Estimated by a model fitted to DFT

zinc-blende SiGe (F-43m), P on Si's site next to interstitial N, an ordered alloy by surrogate HSE06 → binding energy of the complex (energy cost of separating the pair) for Fermi energy at the valence band edge 0.08 eV
rutile tin dioxide (P4₂/mnm), Si-Ti pair (Si(O)–Ti(Sn)) by estimated HSE06 → binding energy of the complex (energy cost of separating the pair) for Si(O)• + Ti(Sn)× ⇌ (Si(O)-Ti(Sn))• 0.94 eV
bixbyite indium oxide (Ia-3), Ag-Ca pair (Ag(In)–Ca(In)) by surrogate HSE06 (remark: shallow levels aren't counted) → (0/−1) acceptor level above the valence band 1.1 eV
α-Al2O3 (R-3c), Fe on Al's site next to Mg on Al's site by ML-estimated HSE06 (remark: shallow levels aren't counted) → (+1/0) donor level above the valence band 0.85 eV